Machine-learning estimates, not calculations

I4/mmm MoSi2(101) on Fm-3m NdSe(100)
functional: estimated r2SCAN+rVV10
ideal work of separation: 1.96 J m⁻²

NdAlO₃(0001) on a GaF₃(01-12) substrate
functional: estimated r2SCAN+rVV10
ideal work of separation: 1.76 J m⁻²

HfRu(100) on a PrOI(001) substrate
functional: estimated r2SCAN+rVV10
remark: this method failed a lab check: work of separation
ideal work of separation: 0.68 J m⁻²

Ir₂P(100) on a CaUO₄(01-12) substrate
functional: estimated r2SCAN+rVV10
remark: this method failed a lab check: work of separation
ideal work of separation: 1.68 J m⁻²

MnAl(001) on a TiO₂(101) [P4₂/mnm] substrate
functional: estimated r2SCAN+rVV10
remark: this method failed a lab check: work of separation
ideal work of separation: 1.98 J m⁻²

CuRhO₂(10-14) on an AlP(110) substrate
functional: estimated r2SCAN+rVV10
ideal work of separation: 2.16 J m⁻²

Ir₂Si(010) on a Ti₂O(01-11) substrate
functional: estimated r2SCAN+rVV10
ideal work of separation: 4.49 J m⁻²

Re(0001) on a TaO₂(100) substrate
functional: estimated r2SCAN+rVV10
ideal work of separation: 2.74 J m⁻²

MgPdF₆(01-12) on a TiS₂(0001) substrate
functional: estimated r2SCAN+rVV10
ideal work of separation: 0.25 J m⁻²

Ta(100) on a Zr₃GeO₈(101) substrate
functional: estimated r2SCAN+rVV10
remark: this method failed a lab check: work of separation
ideal work of separation: 2.42 J m⁻²

KLaTe₂(11-20) on a LiBr(100) substrate
functional: estimated r2SCAN+rVV10
ideal work of separation: 0.33 J m⁻²

P-6m2 MoP(10-10) on Cmcm Y3Ge4(001)
functional: estimated r2SCAN+rVV10
ideal work of separation: 2.07 J m⁻²

rhombohedral Al₂O₃(01-12) on a MgCN₂(01-12) substrate
functional: estimated r2SCAN+rVV10
ideal work of separation: 0.95 J m⁻²

CuAu₃(100) on a Pb₂OClF(010) substrate
functional: estimated r2SCAN+rVV10
remark: this method failed a lab check: work of separation
ideal work of separation: 0.71 J m⁻²

Pmmn RuB2(110) on P63/mmc Mg(10-11)
functional: estimated r2SCAN+rVV10
ideal work of separation: 2.61 J m⁻²

RuAl(110) on LiF(110) (rock salt structure)
functional: estimated r2SCAN+rVV10
remark: this method failed a lab check: a work of adhesion's change between two substrates
ideal work of separation: 0.69 J m⁻²